{"formula": "trigonal BaGeTeO₆", "sg": "P312", "case": "Ge on the Te site", "xc": "ML-r²SCAN with HSE06 band edges", "remark": "further charges may be stable", "(0/-1) CTL below the CBM [eV]": 3.31}